# Machine-learning estimates for known or invented materials (not simulated directly)

| crystal | symmetry | case | theory | remark | result |
|---|---|---|---|---|---|
| rhombohedral InGaZnO4(11-20) with a rhombohedral RbIO3(11-20) overlayer | - | - | ML-r2SCAN+rVV10 | this method failed a lab check | interfacial work of separation 0.72 J/m2 |
| Ba4TeO3 (211) surface | P21/m, #11 | - | ML-r2SCAN+rVV10 | - | E_surf 0.52 J/m2 |
| BaLaGeTe3 | Cmcm | - | ML-r2SCAN+rVV10 | - | predicted Eg 0.00 eV |
| BiMg2VO6 | Pnma, #62 | - | ML-r2SCAN+rVV10 | - | E_f -2.54 eV atom⁻¹ |
| rhenium (Re) | P63/mmc, #194 | single niobium impurity atom | ML-DFT-r2SCAN | - | solution energy relative to the elemental solute -0.19 eV |
| 1L MoSSe (S side down) on a TaC(100) electrode | - | - | ML-r2SCAN+rVV10 | - | Wad (unrelaxed) 0.82 J/m2 |
| HoPd5Ge (111) surface | P4/mmm, #123 | - | ML-DFT-r2SCAN | - | E_surf 1.56 J/m2 |
| 1L GaTe on a ZrC(100) electrode | - | - | ML-r2SCAN+rVV10 with HSE06 band edges | this method failed a lab check | n-type Schottky barrier height 0.49 eV |
| GaAs/Zn0.5625Mg0.4375S0.3125Se0.5Te0.1875 interface, (110) orientation, at the in-plane lattice constant of GaAs0.5P0.5 | - | - | ML-HSE06 + SOC | this method failed a lab check | ΔEv (GaAs relative to Zn0.5625Mg0.4375S0.3125Se0.5Te0.1875) 0.97 eV |
| Ir6Au5Bi | P3 | - | ML-DFT-r2SCAN | - | E_f 0.18 eV atom⁻¹ |
| melt-quenched amorphous H41Ti22N19Cr18 (2.007 g/cm3) | - | - | ML-r2SCAN+rVV10 | a learned potential made the glass | formation energy -0.55 eV atom⁻¹ |
| Np2SeS3Br4 | P-1 | - | ML-r2SCAN+rVV10 | - | E_f -1.39 eV atom⁻¹ |
| Zr2Ti2Te3Br12O11 | P4/mmm, #123 | - | ML-r2SCAN and r2SCAN+rVV10 | - | static dielectric constant ε0 20.1 |
| Sc8PtAu2 | C2/m, #12 | - | ML-DFT-r2SCAN | - | plasma frequency 1.56 eV |
| Mn2PtSb6 | P-31m, #162 | - | ML-DFT-r2SCAN | - | E_f -0.19 eV atom⁻¹ |
| BaYAgSe3 | Cmcm, #63 | Mg dopant on an Y site (Mg_Y), at the defect's most favorable μ limit | ML-r2SCAN+rVV10 with HSE06 band edges | further charges may be stable | defect formation energy at mid-gap 0.07 eV |
| BaScSbSe | P4mm, #99 | - | ML-DFT-HSE06 | - | predicted Eg 0.00 eV |
| melt-quenched amorphous 29Bi2O3–49ZrO2–21.9TeO2 (mol%) | - | - | ML-r2SCAN+rVV10 | a learned potential made the glass | Young's modulus 63 GPa |
| VMg3Ag2 | P63/mmc, #194 | - | ML-DFT-r2SCAN | - | shear modulus 31.7 GPa |
| melt-quenched amorphous 69.5HfO2–25.3ZrO2–5.3Y2O3 (mol%) | - | - | ML-r2SCAN+rVV10 | a learned potential made the glass | formation energy -3.74 eV atom⁻¹ |
| selenium(IV) oxide (SeO2) | C2/c, #15 | O–Se exchange defect, charge: 0 | ML-r2SCAN+rVV10 | - | formation energy of a close antisite pair 4.29 eV |
| Ag3Co2Pd3 | Ibca, #73 | - | ML-DFT-r2SCAN | - | bulk modulus B0 144 GPa |
| melt-quenched amorphous Zr68N32 | - | - | ML-DFT-r2SCAN | a learned potential made the glass | mass density 6.45 g/cm3 |
| La-ended La2SiO5(010) (X1 oxyorthosilicate type)/Mg(0001) interface | - | - | ML-r2SCAN+rVV10 | this method failed a lab check | interfacial work of separation 0.76 J/m2 |
| BaAu3Bi3 | P63/m, #176 | - | ML-DFT-r2SCAN | - | room-temperature resistivity 97 uOhm cm |
| amorphous HfO2/Pt3Bi interface | - | - | ML-DFT-r2SCAN | a learned potential made the glass; this method failed a lab check | effective gate work function φm,eff 4.58 eV |
| MnFeGa2 (013) surface | Pmmm, #47 | - | ML-DFT-r2SCAN | - | E_surf 1.30 J/m2 |
| Fm-3m Ag(110) on Pnma SrIn2O4(001) | - | - | ML-r2SCAN+rVV10 with HSE06 band edges | this method failed a lab check | n-type Schottky barrier height 0.54 eV |
| BaAuCu | P-6m2 | (10-11) surface | ML-DFT (LDA) | - | E_surf 0.74 J/m2 |
| Sr2CeThN4 | P2/m, #10 | temperature: 300 | ML-DFT-r2SCAN | - | average lattice thermal conductivity κL at 300 K without isotope scattering (Boltzmann transport equation, r2SCAN) 5.0 W/(m K) |
| Pnma LaScO3(111) on Fddd RuAl2(001) | - | - | ML-r2SCAN+rVV10 with HSE06 band edges | - | ΔEv (LaScO3 relative to RuAl2) -3.92 eV |
| AlAs/InP interface, (001) orientation, at the in-plane lattice constant of GaP | - | - | ML-HSE06 + SOC | this method failed a lab check | ΔEc (InP relative to AlAs) -0.07 eV |